Estimated by a model fitted to DFT

NdHg (110) on an Ag₂F (10-10) substrate was studied in surrogate r²SCAN+rVV10, where its work of separation equals 2.6 J/m².

LiPd (0001) on a KDyS₂ (10-14) substrate was studied in surrogate r²SCAN+rVV10 (remark: this method failed a lab check: work of separation), where its work of separation equals 1.3 J/m².

Within surrogate r²SCAN+rVV10, FeGa₃ (101) on a CdZnTe₂ (100) [zincblende (110)] substrate is found to have a work of separation of 1.2 J/m².

Within surrogate r²SCAN+rVV10, P21/m Nb2Se3(10-1) on I4/mmm Pt2Si(101) is found to have a work of separation of 1 J/m².

MgGeP₂ (110) on a Cu₂SiSe₃ (010) substrate was studied in surrogate r²SCAN+rVV10, where its work of separation equals 1.6 J/m².

PtCoO₂ (01-12) on an Y₅Ge₃ (10-10) substrate was studied in surrogate r²SCAN+rVV10, where its work of separation equals 3.5 J/m².

Within surrogate r²SCAN+rVV10, NiMnSb (110) on an YCuS₂ (100) substrate (remark: this method failed a lab check: work of separation) is found to have a work of separation of 0.8 J/m².

Within surrogate r²SCAN+rVV10, Pm-3m TiRu(100) on Cc Cu2GeSe3(010) (remark: this method failed a lab check: work of separation) is found to have a work of separation of 3.2 J/m².

Within surrogate r²SCAN+rVV10, NaInSe₂ (10-14) on a SrHfO₃ (010) substrate is found to have a work of separation of 1.1 J/m².

Within surrogate r²SCAN+rVV10, Pnma SrNbO3(101) on Pm-3m ThTe(110) is found to have a work of separation of 2 J/m².

LuRh₂ (111) on an YPt₂ (111) substrate was studied in surrogate r²SCAN+rVV10, where its work of separation equals 4.8 J/m².

Within surrogate r²SCAN+rVV10, Zr (0001) on a BaMoO₃ (110) substrate is found to have a work of separation of 3.1 J/m².

tetragonal BaTiO₃ (100) on a Th₂N₂Te (102) substrate was studied in surrogate r²SCAN+rVV10, where its work of separation equals 2 J/m².

Fm-3m Fe3Al(110) on Cc BiScO3(010) was studied in surrogate r²SCAN+rVV10 (remark: this method failed a lab check: work of separation), where its work of separation equals 2.4 J/m².

Within surrogate r²SCAN+rVV10, the Ti (0001)/BeO (10−10) interface (remark: this method failed a lab check: a work of adhesion's change between two substrates) is found to have a work of separation of 1.3 J/m².

Immm V3B4(001) on R-3m B6As(10-11) was studied in surrogate r²SCAN+rVV10 (remark: this method failed a lab check: work of separation), where its work of separation equals 3.1 J/m².